Approximate values: calculated results with some random noise added.

Within the approximate r2SCAN (VASP, unrelaxed) approximation, the segregation energy ΔE_seg vs. bulk for the B-for-Si substitution at plane 4, site 1 (4-fold coordinated by Si) in wide sample 1 of the a-Ti0.50Si0.50-on-Si contact takes the value -0.8 eV.
The table lists the approximate HSE06 E(solute at interface) − E(solute in bulk In0.5Al0.5As) for interstitial F at the In0.5Al0.5As/InP(001) interface (incorporated dose: 1.43x10^14 at/cm2) as about 0.03 eV.
Question: For B hopping between interstitial positions in Ge (Fd-3m, No. 227, diamond-cubic, singly positive), what is the E_mig for 3D diffusion in approximate r2SCAN? Answer: 0.04 eV.
In the approximate HSE06 description of the S-Si pair (S_N–Si_Al) in wurtzite AlN, the E_bind for neutral pair from neutral constituents (energy released on pairing) is about 2.18 eV.
With approximate HSE06+SOC, the valence band lineup (AlAs0.3125Sb0.6875 measured from In0.9375Al0.0625As) for AlAs0.3125Sb0.6875/In0.9375Al0.0625As on InAs0.5P0.5(001) is 0.14 eV.
The approximate HSE06 data give the E_bind for neutral pair from neutral constituents (energy released on pairing) for the Mg-S pair (Mg_Si–S_O) in α-quartz SiO2 (remark: the host may rearrange around Mg_Si(0)) as about 4.15 eV.
The work of separation obtained with approximate r2SCAN+rVV10 for C2/m HgCdO2(100) on P-3m1 Li2CeN2(0001) is 0.96 J/m².
In the approximate r2SCAN description of V_Ta-mediated Nb_Ta diffusion in TaC (Fm-3m, No. 225, rock-salt), the highest transition state energy for dopant hopping is 5.3 eV.
